A fitted model's guesses for materials that may not exist (not calculations)

ML-r²SCAN gives CaTiZnTe2PdO12 in P21 (300 K) a κ_lat of 4 W/m·K.

ML-r²SCAN predicts that Al2NiIr3Si4 in P-4m2 has an average elastic wave velocity v_m of 2.8 km s⁻¹.

ML-r²SCAN gives Hf6MgZrPd2Pt2 in P3m1 a ρ_0λ along the best axis of 17 ×10⁻¹⁶ Ω m².

ML-r²SCAN predicts that Ca4Ru2MoO12 in R-3 has a predicted minimum vertical gap between the valence and conduction bands of 1.0 eV.

ML-r²SCAN predicts that CsHgF3 in Pm-3m has a wavenumber ν̃ of the most intense IR line of 319 cm^-1.

ML-r²SCAN gives La2B2Sn2O in I4/mmm an elastic tensor component C13 of 35 GPa.

ML-r²SCAN gives VFe3Al4 in I4/mmm a K/μ of 1.7.

ML-r²SCAN+rVV10 predicts that Ba2Nb2Ni4P in P4/nmm has a reflectivity (633 nm) of 49 %.